Rough figures, taken from calculations and perturbed at random.

Estimated metastable (-/2-) defect level above the top of the valence band for O at an interstitial site in beta-silicon nitride (P63/m) (remark: the host may rearrange around O_i(-2)) (approximate HSE): 2.07 eV.
Within the approximate HSE approximation, the binding energy E_b for neutral defects (positive if bound) for a B-on-N antisite paired with substitutional O on the N site in h-boron nitride (P63/mmc) takes the value about 3.25 eV.
Using approximate HSE, we find that the segregation energy from bulk Si for Se in place of Ge or Si at the interface of Si0.5Ge0.5 on Si(111) (1.95×10¹⁴ per cm²) (remark: the alloy is an ordered stand-in) is 0.05 eV.
[approximate HSE] The binding energy E_b for neutral defects (positive if bound) for substitutional Al on the Zn site paired with an In vacancy defect in IGZO (P2/m, an ordered alloy) (remark: Al_Zn–v_In(0) can rearrange into a lower defect; Al_Zn–v_In can rearrange into a lower defect; the host may rearrange around v_In(0)) is 1.3 eV.
With the approximate r²SCAN functional, the impurity segregation energy (interface minus bulk GaAs) for Sn in place of Ga or In at the interface of In0.25Ga0.75As on GaAs(001) (1.56×10¹⁴ per cm²) works out to -0.09 eV.
Method: approximate r²SCAN; property: migration barrier along [0 0 1]; structure: Cu migration by the interstitial mechanism in HfSiO4 (I41/amd, zircon-type, charge +2, unpaired electrons: 1); value: 0.4 eV.
Approximate r²SCAN with HSE06 band edges puts the Schottky barrier Φ_n for a film of Na on In2AsP(001) (remark: this method failed a lab check: a barrier's change between two contacts on one III–V crystal; this method failed a lab check: a barrier's change between two nitrides or other such compounds on Si or Ge) at -0.12 eV.
When substitutional Cu on the Zn site paired with a Zn interstitial in wurtzite zinc oxide (P63mc) is treated with approximate HSE, the binding energy E_b for neutral defects (positive if bound) is about 3.1 eV.
Q: What is the approximate HSE metastable (0/-) defect level below the bottom of the conduction band for N on O's site next to N on O's site in HfSiO4 (I41/amd)? A: about 3.5 eV.
